## amorphous Si79Ta21 oxide
ML-r2SCAN results
remark: a learned potential made the glass
form. energy: -2.93 eV atom⁻¹

## IrSiS in P21/c, Se on S's site, in the growth that favours it most
ML-r2SCAN with HSE06 band edges results
remark: further charges may be stable
formation energy with the Fermi level at midgap: 0.25 eV

## P63/mmc WS2(0001) on C2/m Y2Si2O7(110)
ML-r2SCAN+rVV10 with HSE06 band edges results
valence band offset (WS2 relative to Y2Si2O7): 2.30 eV

## SnH12C12Br2N in P-1
ML-r2SCAN+rVV10 results
m_h: 3.12 m₀

## RbYF4 in Cmcm
ML-r2SCAN results
predicted VBM–CBM gap: 7.07 eV

## interface of La0.5Y0.5Al0.25In0.75O3 with SrSnO3 grown on SrTiO3(001)
an ML model of a dielectric-dependent hybrid with spin–orbit coupling results
remark: this method failed a lab check
valence band offset (La0.5Y0.5Al0.25In0.75O3 relative to SrSnO3): 0.94 eV

## triclinic MnYbF3 in P-1, (100)-oriented surface, from the bulk band edges
ML-HSE06 results
ionization energy: 4.02 eV

## amorphous Zr0.46Si0.39B0.15O1.925
ML-r2SCAN with HSE06's shift results
remark: a learned potential made the glass; this method failed a lab check
predicted optical gap E_opt from Tauc extrapolation: 5.51 eV

## trigonal Y5Nb2Al11Zn22 in P3m1
ML-r2SCAN results
bulk modulus K: 98 GPa

## monoclinic Rb4Sn3As2S9 in P2_1/c
ML-r2SCAN+rVV10 results
m_h: 3.2 m₀

## amorphous SiO2/HfO2 with an oxide layer of 50% Ba and 50% V
ML-r2SCAN results
remark: a learned potential made the glass; this method failed a lab check; the HfO2 is largely crystalline
gate threshold voltage shift: -0.775 V

## amorphous SiO2/HfO2 with an oxide layer of Sc, at 10.9×10¹⁴ cations/cm²
ML-r2SCAN results
remark: a learned potential made the glass; this method failed a lab check; the HfO2 is largely crystalline
gate threshold voltage shift: -0.118 V